{"compound": "Zr3Ir on diamond(110)", "method": "ML-r2SCAN with HSE06 band edges", "remark": "this method failed a lab check", "Schottky barrier height for electrons [eV]": 4.31}
{"compound": "triclinic Sb2O2ClF", "space_group": "P-1", "method": "ML-r2SCAN, quasi-harmonic to first order", "αV/3 at 300 K (r2SCAN) [ppm/K]": 22.8}
{"compound": "rhombohedral RuCd2H6(01-12)", "space_group": "R-3", "system": "from the bulk band edges", "method": "ML-DFT-HSE06", "ionization potential [eV]": 6.01}
{"compound": "tetragonal RbK2OI", "space_group": "P4/mmm", "method": "ML-r2SCAN, with HSE06's ε∞", "static k value": 10.4}
{"compound": "orthorhombic Ho3Ga5", "space_group": "Cmcm", "method": "ML-DFT-r2SCAN", "formation enthalpy [eV per atom]": -0.74}
{"compound": "triclinic C26H6F10N2", "space_group": "P-1", "method": "ML-DFT-r2SCAN", "bulk modulus B0 [GPa]": 12.3}
{"compound": "NbSi2 on c-BN(110)", "method": "ML-r2SCAN with HSE06 band edges", "remark": "this method failed a lab check", "Schottky barrier height for electrons [eV]": 2.83}
{"compound": "trigonal lithium borocarbide (LiBC)", "space_group": "P-31m", "system": "at 300 K", "method": "ML-DFT-r2SCAN", "κ_lat without phonon-isotope scattering [W/mK]": 86}
{"compound": "triclinic Lu6MnCuO12", "space_group": "P1", "method": "ML-DFT-r2SCAN", "ε_inf": 4.77}
{"compound": "Sr7CaMn3Ti5O24", "space_group": "Cm", "method": "ML-DFT-HSE06", "estimated band gap [eV]": 2.40}
{"compound": "rhombohedral RbK2Cu3P2", "space_group": "R-3m", "method": "ML-DFT-r2SCAN", "estimated band gap [eV]": 1.40}
{"compound": "non-crystalline Ta-Si-Zr-O (cation ratio Ta:Si:Zr = 85:8:7)", "method": "ML-r2SCAN with HSE06's shift", "remark": "a learned potential made the glass; this method failed a lab check", "estimated Tauc-plot optical bandgap [eV]": 4.73}
{"compound": "tetragonal Nb10V10Ge6Bi3As3", "space_group": "P4/mmm", "method": "ML-DFT-r2SCAN", "plasma energy ħω_p [eV]": 2.51}
{"compound": "bilayer RhGaTe4", "method": "ML-r2SCAN+rVV10", "remark": "this method failed a lab check", "work of separation [J m-2]": 0.423}
{"compound": "Nb3Au on CdS(10-10)", "method": "ML-r2SCAN with HSE06 band edges", "remark": "this method failed a lab check", "Schottky barrier height for electrons [eV]": 0.15}
{"compound": "cubic ZrZn3", "space_group": "Pm-3m", "method": "ML-DFT-r2SCAN", "plasma energy ħω_p [eV]": 4.96}
{"compound": "Tl4Ca3O9", "space_group": "Cm", "system": "(312) surface, from the bulk band edges", "method": "ML-DFT-r2SCAN", "ionization potential [eV]": 5.39}
{"compound": "orthorhombic manganese ferrite (MnFe2O4)", "space_group": "Imma", "system": "(110) slab", "method": "ML-r2SCAN+U", "ionization potential [eV]": 4.97}
{"compound": "1L-MoSi2N4/NbN(100) interface", "method": "ML-r2SCAN+rVV10", "unrelaxed W_sep [J m-2]": 0.66}
{"compound": "Sr2ZnPN", "space_group": "P21/m", "method": "ML-DFT-r2SCAN", "CBM effective mass [m₀]": 1.00}
{"compound": "tetragonal Mo5Si3(100)/palmierite-type Sr3V2O8(0001)", "method": "ML-r2SCAN+rVV10", "remark": "this method failed a lab check", "work of separation [J m-2]": 1.35}
{"compound": "K2Mg(CN3)2·4H2O", "space_group": "P21/c", "method": "ML-r2SCAN+rVV10", "rigidity modulus [GPa]": 11.9}
{"compound": "orthorhombic V3B4(001) deposited on orthorhombic Te2SO7(010)", "method": "ML-r2SCAN+rVV10 with HSE06 band edges", "remark": "this method failed a lab check", "Schottky barrier height for electrons [eV]": 2.11}
{"compound": "amorphous Ho2O3/InP interface", "method": "ML-r2SCAN with hybrid band edges", "remark": "a learned potential made the glass; this method failed a lab check; 4f levels left out", "CBO (Ho2O3 relative to InP) [eV]": 2.21}
{"compound": "junction between Zn0.625Mg0.375O and GaN on In0.0625Ga0.9375N(0001)", "method": "ML-HSE06 with spin–orbit coupling", "remark": "this method failed a lab check", "VBO (Mg0.375Zn0.625O relative to GaN) [eV]": -0.29}
{"compound": "Sn2O(NbO4)2", "space_group": "C2/m", "method": "ML-DFT-r2SCAN", "remark": "without LO-TO splitting", "highest phonon wavenumber at q = 0 (without LO–TO splitting) [cm⁻¹]": 917}
{"compound": "monoclinic Mg2RhZrTaO8(30-1)", "space_group": "C2", "method": "ML-DFT-r2SCAN", "ionization potential [eV]": 5.39}
{"compound": "Zr3TiO8", "space_group": "P1", "system": "(112) surface", "method": "ML-DFT-r2SCAN", "ionization potential [eV]": 7.14}
{"compound": "tetragonal Zr5Al3", "space_group": "I4/mcm", "method": "ML-DFT-r2SCAN", "plasma energy ħω_p [eV]": 2.30}
{"compound": "tetragonal Ba3ScRuAsO4", "space_group": "P4/nmm", "method": "ML-DFT-r2SCAN", "estimated band gap [eV]": 0.00}
{"compound": "GaB2", "space_group": "P6/mmm", "method": "ML-r2SCAN+rVV10", "estimated band gap [eV]": 0.00}
{"compound": "SrAg3Mn4O12", "space_group": "Cm", "method": "ML-r2SCAN+U", "rigidity modulus [GPa]": 71}